* YbTaO₄ (ytterbium tantalum oxide) (I4₁/a), tantalum self-interstitial (Taᵢ): ML-DD-RSH-CAM (remark: further charges may be stable) (0/-) thermodynamic transition level above the valence band edge 5.55 eV
* film of KF(100) on P(010): ML-r2SCAN+rVV10 with HSE06 band edges VBO (film relative to the substrate) -3.38 eV
* film of ZnSnAs₂(101) on trigonal La₂O₃(0001): ML-r2SCAN+rVV10 with HSE06 band edges VBO (film relative to the substrate) 2.33 eV
* RuAl2 (Fddd), Ni on Al's site, in the growth that favours it most: ML-r2SCAN with HSE06 band edges (remark: further charges may be stable) formation energy (EF = Eg/2) 1.28 eV